Compound  Space group  Case  Functional  Remark  Result
tin  I4_1/amd  isolated Cu impurity  ML-r²SCAN  -  ΔH_sol (elemental solute reference) 0.7 eV
CrHg3O4S2  P2_1/c  -  ML-HSEsol  -  electronic part of the relative permittivity (εel) 5.4
SrCu3Ni2Ge7  P4/nmm  Cu and Ge on each other's sites, charge: 0  ML-r²SCAN  -  energy required to interchange two atoms on nearby lattice sites 0.6 eV
ordered YIn0.75Ga0.25  Pmm2  neutral missing yttrium atom (v_Y), yttrium chemical potential at its upper limit  ML-r²SCAN  -  formation energy 2.8 eV
Ir2Pd  P6_222  -  ML-r²SCAN  without LO-TO splitting  highest phonon wavenumber at q = 0 (without LO–TO splitting) 212 cm^-1
PtAl(110) (P2_13)/NaI(100) (Fm-3m) stack  -  -  ML-r2SCAN+rVV10 with HSE06 band edges  this method failed a lab check  barrier height ΦBn 2.1 eV
NbSeF7  C2/c  -  ML-r2SCAN+U+rVV10  -  formation enthalpy -2.7 eV atom⁻¹
Al4YCa  F-43m  (111) facet  ML-r²SCAN  -  surface energy per unit area 1.1 J m⁻²
WTa2Si6  C222  -  ML-r²SCAN  -  shear elastic modulus 165 GPa
W5Si3(110) (I4/mcm) on Si(110) (Fd-3m), lattice match 4  -  -  ML-r2SCAN+rVV10  this method failed a lab check  work of separation per unit area 3.4 J m⁻²
ZrPd3/4H-SiC(000-1) interface  -  -  ML-r²SCAN  -  energy per unit interface area 1.5 J m⁻²
NbPd3 on Ge(111)  -  -  ML-r²SCAN  -  energy per unit interface area 0.2 J m⁻²
Y2PdO5  Cmcm  -  ML-r²SCAN  -  bulk modulus 140 GPa
interface between GaAl and a-SiO2  -  -  ML-r²SCAN  a learned potential made the glass  rigid work of separation 0.5 J m⁻²
C12H19BO4  P-1  -  ML-r²SCAN  -  estimated band gap 3.8 eV